Q: What does ML-r2SCAN with HSE06 band edges give for a fluorine atom occupying a selenium lattice site in RuPSe (P21/c, monoclinic) (remark: further charges may be stable)?
A: The (+/0) thermodynamic transition level above the valence band edge is 0.26 eV.

Q: What does ML-DFT-HSE06 give for H on O's site in Na3SbO3 (I-43m) (remark: further charges may be stable)?
A: The (+/0) thermodynamic transition level above the valence band edge is 2.14 eV.

Q: What does ML-DFT-HSE06 give for a vacancy on the selenium sublattice in La2Se3 (Fddd, orthorhombic) (remark: further charges may be stable)?
A: The (+/0) thermodynamic transition level above the valence band edge is 2.28 eV.

Task: estimate the ML-DFT-HSE06 result for Ge on Se's site in Ag2BeGeSe4 (I-4) (remark: further charges may be stable).
Answer: (+/0) thermodynamic transition level above the valence band edge 0.43 eV

Task: estimate the ML-DFT-HSE06 result for S on Sb's site in CdGaSbS (R3m) (remark: further charges may be stable).
Answer: (+/0) thermodynamic transition level above the valence band edge 0.93 eV

Task: estimate the ML-r2SCAN with HSE06 band edges result for Ag vacancy in CaAg2WS4 (P3) (remark: further charges may be stable).
Answer: (+/0) thermodynamic transition level above the valence band edge 0.06 eV

Task: estimate the ML-DFT-HSE06 result for a zirconium atom occupying a barium lattice site in Ba2MgWO6 (Fm-3m, cubic) (remark: further charges may be stable).
Answer: (+/0) thermodynamic transition level above the valence band edge 4.07 eV

Q: What does ML-DFT-HSE06 give for a bromine atom occupying an oxygen lattice site in SrVO2(SeO3)F (Pbca, orthorhombic) (remark: further charges may be stable)?
A: The (+/0) thermodynamic transition level above the valence band edge is 2.89 eV.

Q: What does ML-DFT-HSE06 give for Br on Se's site in Bi2Se3 (Cc) (remark: further charges may be stable)?
A: The (+/0) thermodynamic transition level above the valence band edge is 1.05 eV.

Task: estimate the ML-DFT-HSE06 result for a nitrogen atom occupying an oxygen lattice site in Ba3Sc2O6 (I4/mmm, tetragonal) (remark: further charges may be stable).
Answer: (+/0) thermodynamic transition level above the valence band edge 1.09 eV

Q: What does ML-DD-RSH-CAM give for O vacancy in Ba4O(SeO3)Se2 (Pm) (remark: further charges may be stable)?
A: The (+/0) thermodynamic transition level above the valence band edge is 0.89 eV.

Task: estimate the ML-DFT-HSE06 result for Gd on Zn's site in ZnSnAsP (I212121) (remark: further charges may be stable; 4f levels left out).
Answer: (+/0) thermodynamic transition level above the valence band edge 1.14 eV

Task: estimate the ML-DFT-HSE06 result for a zirconium atom occupying an actinium lattice site in AcCl3 (P63/m, hexagonal) (remark: further charges may be stable).
Answer: (+/0) thermodynamic transition level above the valence band edge 3.37 eV

Q: What does ML-r2SCAN with HSE06 band edges give for an aluminum atom occupying a magnesium lattice site in BaCa2MgTa2O9 (P21, monoclinic) (remark: further charges may be stable)?
A: The (+/0) thermodynamic transition level above the valence band edge is 4.87 eV.

Task: estimate the ML-r2SCAN with HSE06 band edges result for an oxygen interstitial in CaGeO3 (R-3, rhombohedral) (remark: further charges may be stable).
Answer: (+/0) thermodynamic transition level above the valence band edge 1.35 eV

Task: estimate the ML-r2SCAN with HSE06 band edges result for a chlorine atom occupying an oxygen lattice site in MgZn4O5 (P3m1, trigonal) (remark: further charges may be stable).
Answer: (+/0) thermodynamic transition level above the valence band edge 2.67 eV

Q: What does ML-DD-RSH-CAM give for a vacancy on the arsenic sublattice in Ba3Sr3Al3Bi2As5 (P-1, triclinic) (remark: further charges may be stable)?
A: The (+/0) thermodynamic transition level above the valence band edge is 0.98 eV.

Q: What does ML-r2SCAN+rVV10 with HSE06 band edges give for hydrogen in an interstitial position in TiS2 (R-3m, rhombohedral) (remark: further charges may be stable)?
A: The (+/0) thermodynamic transition level above the valence band edge is 0.65 eV.

Task: estimate the ML-DD-RSH-CAM result for interstitial H in LaNbO4 (C2/c) (remark: further charges may be stable).
Answer: (+/0) thermodynamic transition level above the valence band edge 4.76 eV

Q: What does ML-DD-RSH-CAM give for an aluminum atom occupying a magnesium lattice site in AgMg2InSe4 (I-42m, tetragonal) (remark: further charges may be stable)?
A: The (+/0) thermodynamic transition level above the valence band edge is 2.87 eV.

Q: What does ML-DD-RSH-CAM give for S on F's site in YF3 (Pnma) (remark: further charges may be stable)?
A: The (+/0) thermodynamic transition level above the valence band edge is 5.35 eV.

Q: What does ML-DD-RSH-CAM give for an antimony atom occupying a selenium lattice site in AgSn2InSe4 (I-42m, tetragonal) (remark: further charges may be stable)?
A: The (+/0) thermodynamic transition level above the valence band edge is 0.05 eV.

Q: What does ML-r2SCAN with HSE06 band edges give for a zirconium atom occupying a dysprosium lattice site in Dy2O3 (C2/m, monoclinic) (remark: further charges may be stable; 4f levels left out)?
A: The (+/0) thermodynamic transition level above the valence band edge is 4.84 eV.

Q: What does ML-DFT-HSE06 give for an antimony atom occupying a zinc lattice site in ZnSnO3 (R3c, rhombohedral) (remark: further charges may be stable)?
A: The (+/0) thermodynamic transition level above the valence band edge is 3.23 eV.